Please note that all values here are machine-learned estimates of the indicated method's results, not actual calculations or measurements. Some random noise has been added.

The predicted interface segregation energy (lowest-energy interface site minus semiconductor bulk site) for the Ni3Ge/Si(110) heterointerface hosting the Mn_i defect (remark: an idealized interface), using ML-predicted DFT-r2SCAN, is about -2.5 eV.
We report the ML-predicted DFT-HSE06 E<sub>b</sub> for neutral pair from neutral constituents (positive means attraction) for the Pd interstitial complexed with the Mn interstitial (Pd<sub>i</sub>–Mn<sub>i</sub>) in ferroelectric orthorhombic HfO<sub>2</sub> as 1.0 eV.
The ML-predicted r2SCAN+rVV10 value of the work of separation (relaxed, with the impurity staying on whichever surface gives the lower energy) for the Bi(0001)/WO3(-101) (monoclinic tungsten trioxide type) stack with S at 1.83 monolayer coverage between the layers (remark: this method failed a lab check: a work of adhesion's change between two substrates) is 0.2 J m-2.
For Cr on Si's site next to interstitial Na in zinc-blende SiGe (F-43m, an ordered alloy), we find the ML-predicted DFT-HSE06 binding energy (positive if they attract) (between neutral defects) to be 1.5 eV.
